LiGaAlGeSb (R3m, rhombohedral) by ML-r2SCAN+rVV10 → E_form -0.28 eV/atom
Ag4Mo3Ni (Pmmm, orthorhombic) by ML-r²SCAN → E_form 0.22 eV/atom
CoNb3S6 (P6322, hexagonal) by ML-r²SCAN → E_form -1.19 eV/atom
Th9Bi4SbTe9 (P2/m) by ML-r2SCAN+rVV10 → E_form -1.19 eV/atom
Ni2GeSb (Pmmn, orthorhombic) by ML-r²SCAN → E_form -0.23 eV/atom
BaNi2Zn2 (I4/mmm) by ML-r²SCAN → E_form -0.08 eV/atom
C10H10F2Br2O2Zn (C2/c, monoclinic) by ML-r2SCAN+rVV10 → E_form -0.42 eV/atom
Si2Rh3Mg (P4/mmm, tetragonal) by ML-r²SCAN → E_form -0.84 eV/atom